Ca3Mg3Nb2As6O2 (P21), at 300 K; ML-r²SCAN+rVV10; lattice thermal conductivity in 100 nm grains 1.9 W/(m K)
SnTiFe4O8 (F-43m), at 300 K; ML-r²SCAN+U; lattice thermal conductivity in 100 nm grains 5 W/(m K)
Li5InS4 (P21/m), at 300 K; ML-r2SCAN; lattice thermal conductivity in 100 nm grains 1.1 W/(m K)
Gd₂MgZnO₅ (P2₁, no. 4), at T = 300 K; ML-r2SCAN; lattice thermal conductivity in 100 nm grains 2.5 W/(m K)